Estimated by a model fitted to DFT

## TaSb2 (20-1)/MgI2 (0001)
ML-predicted r2SCAN+rVV10 results
remark: this method failed a lab check: work of separation
work of separation: 0.18 J/m²

## Cr (100)/PrMg (100)
ML-predicted r2SCAN+rVV10 results
work of separation: 2.45 J/m²

## Cu (110)/BaGeF6 (11-20)
ML-predicted r2SCAN+rVV10 results
remark: this method failed a lab check: work of separation
work of separation: 0.45 J/m²

## hexagonal Co (0001)/PaAs2 (001)
ML-predicted r2SCAN+rVV10 results
work of separation: 2.78 J/m²

## P6/mmm MgB2(10-10) on R-3m Ti8C5(0001)
ML-predicted r2SCAN+rVV10 results
work of separation: 5.47 J/m²

## Pt2Ge (10-11)/CaO (100)
ML-predicted r2SCAN+rVV10 results
remark: this method failed a lab check: work of separation
work of separation: 1.36 J/m²

## TaGe2 (10-10)/PrPt2 (110)
ML-predicted r2SCAN+rVV10 results
work of separation: 3.25 J/m²

## bcc W (110)/LaCuO3 (11-20)
ML-predicted r2SCAN+rVV10 results
work of separation: 4.6 J/m²

## NbAu2 (10-11)/Pt5Se4 (001)
ML-predicted r2SCAN+rVV10 results
work of separation: 2.01 J/m²

## La2Hf2O7 (110)/RbLaO2 (10-14)
ML-predicted r2SCAN+rVV10 results
work of separation: 1.03 J/m²

## Ce (001)/PtSi (011) interface
ML-predicted r2SCAN+rVV10 results
remark: this method has passed no lab check, and failed one on pairs that react
work of separation: 3.31 J/m²

## tetragonal MoO2 (100)/Ru7B3 (0001)
ML-predicted r2SCAN+rVV10 results
work of separation: 2.37 J/m²

## MoSi2 (101)/Ru (10-10)
ML-predicted r2SCAN+rVV10 results
work of separation: 5.1 J/m²

## Cmcm HfGe2(010) on Pnnm CuSe2(010)
ML-predicted r2SCAN+rVV10 results
work of separation: 2.03 J/m²

## TiRu (100)/TiW (110) [bcc (110)]
ML-predicted r2SCAN+rVV10 results
work of separation: 5.13 J/m²

## V2GaC (0001)/Au (111)
ML-predicted r2SCAN+rVV10 results
work of separation: 4.52 J/m²

## Be (0001)/ZnTiO3 (0001) interface
ML-predicted r2SCAN+rVV10 results
remark: this method failed a lab check: a work of adhesion's change between two substrates
work of separation: 1.06 J/m²

## bcc W (110)/NdGa2 (0001)
ML-predicted r2SCAN+rVV10 results
work of separation: 3.6 J/m²

## Im-3m Ra(110) on R-3c LaAlO3(10-14)
ML-predicted r2SCAN+rVV10 results
remark: this method failed a lab check: work of separation
work of separation: 0.89 J/m²

## Fm-3m K2Te(110) on Fd-3m Ge(100)
ML-predicted r2SCAN+rVV10 results
work of separation: 0.74 J/m²

## LiPb (10-11)/Ca2SiO4 (100)
ML-predicted r2SCAN+rVV10 results
remark: this method failed a lab check: work of separation
work of separation: 1.17 J/m²

## YPt2 (111)/CdTe (100)
ML-predicted r2SCAN+rVV10 results
remark: this method failed a lab check: work of separation
work of separation: 2.03 J/m²

## Ta2Se (001)/Cu2ZnGeS4 (001)
ML-predicted r2SCAN+rVV10 results
remark: this method failed a lab check: work of separation
work of separation: 0.44 J/m²

## PdCoO2 (01-12)/Cu2ZnGeSe4 (101)
ML-predicted r2SCAN+rVV10 results
remark: this method failed a lab check: work of separation
work of separation: 1.24 J/m²